ML-r2SCAN meta-GGA predicts that amorphous GeSeS (atomic ratio Ge:Se:S = 15:77:8) (remark: a learned potential made the glass) has a static dielectric constant of 7.6.
ML-r2SCAN meta-GGA gives the (210) surface of Ni11Al4 (P42/mnm) a surface energy of 2.36 J/m².
ML-r2SCAN meta-GGA predicts that amorphous Si51Al45La4 oxide (remark: a learned potential made the glass) has a formation energy of -3.03 eV/atom.
ML-r²SCAN+rVV10 predicts that P3121 GeO2(10-11) on Pm-3m ZrRh3(111) (remark: this method failed a lab check) has a work of separation of 2.79 J/m².
ML-r²SCAN+D3 predicts that amorphous SiSbTeSe (atomic ratio Si:Sb:Te:Se = 8:19:59:14) (remark: a learned potential made the glass) has an estimated gap without tail states of 1.07 eV.
ML-r²SCAN+rVV10 predicts that Li2Y2PaS6 (C2/m) (temperature: 300) has a mean lattice thermal conductivity with one isotope of each element at 300 K by the Boltzmann equation in r2SCAN of 2.42 W/(m K).
ML-r2SCAN meta-GGA predicts that Y3O2Cl5 (No. 62) has a hole mass of 3.3 m_e.
ML-r2SCAN meta-GGA gives Sc2SBr2 (No. 156) a bulk modulus of 24.5 GPa.
ML-r2SCAN meta-GGA gives the (001) surface of Sr2FeCu2B4Rh (P2/m) an adsorption energy of H by r2SCAN of -0.63 eV.
ML-r2SCAN meta-GGA predicts that RbNpScInCSe6 (No. 2) (remark: without LO-TO splitting) has a highest zone-center phonon frequency of 933 cm⁻¹.
ML-r²SCAN+D4 gives BaSeO2 (No. 36) (temperature: 300) a mean lattice thermal conductivity with one isotope of each element at 300 K by the Boltzmann equation in r2SCAN of 1.65 W/(m K).
ML-r²SCAN+rVV10 predicts that a ZrCoBi(110) (F-43m)/Co(111) (Fm-3m) junction (remark: this method failed a lab check) has a work of separation of 3.46 J/m².
ML-r²SCAN+rVV10 with HSE06 band edges predicts that LaCuOS(102) (P4/nmm) with a GdGaO3(100) (Pnma) overlayer, fit 2 (remark: 4f levels left out) has a valence offset (film less substrate) of -3.00 eV.
ML-r2SCAN meta-GGA predicts that Ir in Pd at 850 K has a free energy of segregation to grain boundaries of -0.13 eV.
ML-r²SCAN+rVV10 gives amorphous Ni54La46 oxynitride with 32% N (remark: a learned potential made the glass) a density of 6.17 g/cm³.
ML-r²SCAN+rVV10 gives the (031) surface of TiMoMn (No. 63) a surface energy of 2.90 J/m².